Surrogate-model predictions

## cuprite Cu2O, (Fe_i + Al_Cu) complex
estimated HSE06 results
E_bind (positive if bound) for neutral defects: -0.18 eV

## theta-Al2O3, (Sn_Al + Re_Al) complex
surrogate HSE06 results
E_bind (positive if bound) for Re_Al^{0} + Sn_Al^{+} -> (Re_Al–Sn_Al)^{+}: 0.13 eV